Machine-learning estimates, not calculations

CaAl4O7(100) on FeAs2(010); estimated r2SCAN+rVV10; work of separation W_sep: 0.73 J m⁻²
Im-3m V(100) on P4/mbm Nb3Si2(100); estimated r2SCAN+rVV10; work of separation W_sep: 4.86 J m⁻²
R-3m PtCoO2(0001) on P63mc KSnAs(10-10); estimated r2SCAN+rVV10 (remark: this method failed a lab check: work of separation); work of separation W_sep: 2.71 J m⁻²
LaGa2(10-11) on Ti5Al2C3(0001); estimated r2SCAN+rVV10; work of separation W_sep: 2.89 J m⁻²
Pt2B(0001) on AuZn(110); estimated r2SCAN+rVV10; work of separation W_sep: 3.44 J m⁻²
Be(10-10) on HgCdO2(100); estimated r2SCAN+rVV10 (remark: this method failed a lab check: work of separation); work of separation W_sep: 2.79 J m⁻²
GeSb2Te4(0001) on hexagonal Si3N4(0001); estimated r2SCAN+rVV10; work of separation W_sep: 0.97 J m⁻²
Bi2Te2S(0001) on PbTi3O7(100); estimated r2SCAN+rVV10; work of separation W_sep: 0.29 J m⁻²
Ir3Si(101) on NdGaO3(110); estimated r2SCAN+rVV10 (remark: this method failed a lab check: work of separation); work of separation W_sep: 1.9 J m⁻²
R-3c Ni3C(01-12) on P2/c MgWO4(010); estimated r2SCAN+rVV10 (remark: this method failed a lab check: work of separation); work of separation W_sep: 1.26 J m⁻²
P4/mmm Sr2Nb5O9(001) on Fm-3m SnF3(100); estimated r2SCAN+rVV10 (remark: this method failed a lab check: work of separation); work of separation W_sep: 2.79 J m⁻²
BaSi2O5(100) on SnTe(111); estimated r2SCAN+rVV10; work of separation W_sep: 0.66 J m⁻²
P21/c MoO2(10-1) on P42/mnm SnO2(100); estimated r2SCAN+rVV10 (remark: this method failed a lab check: work of separation); work of separation W_sep: 2.66 J m⁻²
Ta(110)/rutile-structured MgF2(100) stack; estimated r2SCAN+rVV10 (remark: this method failed a lab check: a work of adhesion's change between two substrates); work of separation W_sep: 0.72 J m⁻²
orthorhombic SrZrO3(010) on BeTe(110); estimated r2SCAN+rVV10; work of separation W_sep: 1.08 J m⁻²
Cr5B3(112) on Cu(100); estimated r2SCAN+rVV10; work of separation W_sep: 3.73 J m⁻²
Cd(0001) on Te(10-10); estimated r2SCAN+rVV10 (remark: this method failed a lab check: work of separation); work of separation W_sep: 0.49 J m⁻²
SrNbO3(010) on Cu6Sn5(001); estimated r2SCAN+rVV10; work of separation W_sep: 1.71 J m⁻²
Nb5Te4(110) on CaS(100); estimated r2SCAN+rVV10 (remark: this method failed a lab check: work of separation); work of separation W_sep: 0.32 J m⁻²
Tl(10-11) on Rh2P(111); estimated r2SCAN+rVV10; work of separation W_sep: 1.79 J m⁻²
Ag2BaSnS4(010) on AgLaOS(001); estimated r2SCAN+rVV10; work of separation W_sep: 0.68 J m⁻²
ScAlN2(110) [wurtzite (10-10)] on InGaAs2(112) [zincblende (110)]; estimated r2SCAN+rVV10; work of separation W_sep: 1.09 J m⁻²
B4C(010) on RbF(100); estimated r2SCAN+rVV10; work of separation W_sep: 0.28 J m⁻²
Ni3Sn4(001) on IrO2(100); estimated r2SCAN+rVV10; work of separation W_sep: 2.18 J m⁻²
Pm-3m RuAl(110) on C2/c BiVO4(110); estimated r2SCAN+rVV10 (remark: this method failed a lab check: work of separation); work of separation W_sep: 1.36 J m⁻²
Pnma Cr3C2(001) on I41/amd Mg2NF(101); estimated r2SCAN+rVV10 (remark: this method failed a lab check: work of separation); work of separation W_sep: 1.83 J m⁻²
In(101) on CdO(100); estimated r2SCAN+rVV10 (remark: this method failed a lab check: work of separation); work of separation W_sep: 0.98 J m⁻²
Re(0001)/olivine-structured BeAl2O4(100) stack; estimated r2SCAN+rVV10 (remark: this method failed a lab check: a work of adhesion's change between two substrates); work of separation W_sep: 1.62 J m⁻²
cubic TaN(100) on AuSn(10-11); estimated r2SCAN+rVV10; work of separation W_sep: 1.83 J m⁻²
LuIr2(111) on LaRh2(111); estimated r2SCAN+rVV10; work of separation W_sep: 4.07 J m⁻²
K2Te(110) on Pb2O3(10-1); estimated r2SCAN+rVV10; work of separation W_sep: 0.83 J m⁻²
CuZn(110)/cubic perovskite-structured SrVO3(110) stack; estimated r2SCAN+rVV10 (remark: this method has passed no lab check, and failed one on pairs that react); work of separation W_sep: 0.91 J m⁻²